Estimates, from a fitted model

Columns: ML-estimated fundamental gap [eV]; ML-estimated Debye temperature [kelvins]; ML-estimated atomic volume Ω [Å³]
tetragonal Na₂ZnSnS₄ | 2.7 220 24
FeV₂O₆ (C2/m, no. 12) | 1.2 430 11.7
NaCrS₁.₈Se₀.₂ | 1.5 380 18.0
K₃Bi₂Cl₈.₈I₀.₂ | 2.9 160 31
Cs₃H₁₂IO₁₂ | 3.8 210 12.8
Hf₃NbTe₃AsO₈ | 1.5 260 19.0
Lu₀.₁₉Tm₀.₈₁VO₄ | 3.7 420 13.0
Eu₂MgGe₂S₆O | 2.3 270 23